Estimated by a model fitted to DFT

monoclinic HfO2 (P21/c), Mo on Hf's site next to Si on O's site / surrogate hybrid DFT (HSE06) / binding energy (positive if they attract) (between neutral defects): 1.99 eV